Machine-learning estimates, not calculations

[ML-r2SCAN+rVV10] tetragonal MnIr(110) covered by hexagonal ZrNi3(0001): work of separation (WoS) = 4.43 J/m^2
[ML-r2SCAN+rVV10] Ce(111) in contact with HfGeO4(112) (scheelite structure) (remark: this method failed a lab check: a work of adhesion's change between two substrates): interfacial cleavage energy = 3 J/m^2
[ML-r2SCAN+rVV10] orthorhombic Ba2ZnBi2(010) covered by hexagonal Ti(0001) (remark: this method failed a lab check: work of separation): work of separation (WoS) = 1.61 J/m^2
[ML-r2SCAN+rVV10] I-42d MgGeP2(001) on Pnma CaZrO3(010): work of separation (WoS) = 1.23 J/m^2
[ML-r2SCAN+rVV10] cubic LaMg(100) covered by P-Ti3AlC(100): work of separation (WoS) = 2.21 J/m^2
[ML-r2SCAN+rVV10] Fm-3m Pd(100) on Pnma Ni2Si(101): work of separation (WoS) = 4.12 J/m^2
[ML-r2SCAN+rVV10] rhombohedral RbLaSe2(0001) covered by trigonal Sm2O2S(0001): work of separation (WoS) = 0.1 J/m^2
[ML-r2SCAN+rVV10] hexagonal PrBr3(10-11) covered by cubic Ge(100): work of separation (WoS) = 0.44 J/m^2
[ML-r2SCAN+rVV10] C2/m Nb2Se(100) on Fm-3m NbC(100): work of separation (WoS) = 2.23 J/m^2
[ML-r2SCAN+rVV10] Fm-3m Pt(111) on R-3c NdAlO3(0001) (remark: this method failed a lab check: work of separation): work of separation (WoS) = 1.1 J/m^2
[ML-r2SCAN+rVV10] Pb(111) in contact with HfO2(101) (tetragonal zirconia structure) (remark: this method failed a lab check: a work of adhesion's change between two substrates): interfacial cleavage energy = 0.47 J/m^2
[ML-r2SCAN+rVV10] monoclinic TaTe2(20-1) covered by CuAu-I-type MnPt(110): work of separation (WoS) = 1.34 J/m^2
[ML-r2SCAN+rVV10] orthorhombic LaOS(201) covered by hexagonal NdGa2(10-12) (remark: this method failed a lab check: work of separation): work of separation (WoS) = 1.87 J/m^2
[ML-r2SCAN+rVV10] R32 Ni3Se2(10-11) on Fm-3m TaC(100): work of separation (WoS) = 1.32 J/m^2
[ML-r2SCAN+rVV10] Re(0001) on Ta2O5(100) (B-type pentoxide structure) (remark: this method failed a lab check: a work of adhesion's change between two substrates): interfacial cleavage energy = 1.3 J/m^2
[ML-r2SCAN+rVV10] orthorhombic V3B4(110) covered by body-centered cubic Na(110): work of separation (WoS) = 1.48 J/m^2
[ML-r2SCAN+rVV10] tetragonal KrF2(112) covered by rhombohedral Ni3Se2(01-12) (remark: this method failed a lab check: work of separation): work of separation (WoS) = 2.29 J/m^2
[ML-r2SCAN+rVV10] face-centered cubic Th(100) covered by cementite-type Cr3C(001): work of separation (WoS) = 3.45 J/m^2
[ML-r2SCAN+rVV10] Fm-3m LaS(100) on P63/mmc Os(10-11): work of separation (WoS) = 2.52 J/m^2
[ML-r2SCAN+rVV10] hexagonal Ba4Ta2O9(0001) covered by hexagonal AlN(0001)A: work of separation (WoS) = 1.5 J/m^2
[ML-r2SCAN+rVV10] tetragonal Li2CN2(101) covered by hexagonal Dy(0001) (remark: this method failed a lab check: work of separation): work of separation (WoS) = 0.84 J/m^2
[ML-r2SCAN+rVV10] monoclinic Y2MoO6(100) covered by hexagonal ScB2(11-20) (remark: this method failed a lab check: work of separation): work of separation (WoS) = 2.53 J/m^2
[ML-r2SCAN+rVV10] D03-ordered Fe3Al(110) covered by L12 TmIn3(110): work of separation (WoS) = 2.42 J/m^2
[ML-r2SCAN+rVV10] I-42m Cu2CdSiTe4(001) on F-43m CuI(110): work of separation (WoS) = 0.22 J/m^2
[ML-r2SCAN+rVV10] Pmmn Ag3Sn(001) on I-42m Ag2BaGeS4(110) (remark: this method failed a lab check: work of separation): work of separation (WoS) = 0.96 J/m^2
[ML-r2SCAN+rVV10] cubic LaAlO3(110) covered by cubic antiperovskite Ca3PN(110): work of separation (WoS) = 0.94 J/m^2
[ML-r2SCAN+rVV10] I4/mcm Zr2Si(101) on Pcca BiGaO3(001) (remark: this method failed a lab check: work of separation): work of separation (WoS) = 2.32 J/m^2
[ML-r2SCAN+rVV10] rhombohedral CsICl2(10-11) covered by tetragonal CuInSe2(101): work of separation (WoS) = 0.63 J/m^2
[ML-r2SCAN+rVV10] trigonal SiO2(10-10) covered by body-centered cubic Ta(111) (remark: this method failed a lab check: work of separation): work of separation (WoS) = 3.14 J/m^2
[ML-r2SCAN+rVV10] cubic Co3O4(110) covered by cubic Cu3TaS4(110): work of separation (WoS) = 1.54 J/m^2
[ML-r2SCAN+rVV10] cubic FeS2(100) covered by tetragonal MnAl(001) (remark: this method failed a lab check: work of separation): work of separation (WoS) = 2.7 J/m^2
[ML-r2SCAN+rVV10] tetragonal Ba2CaWO6(112) covered by orthorhombic ScAlN2(010) [wurtzite (10-10)]: work of separation (WoS) = 1.95 J/m^2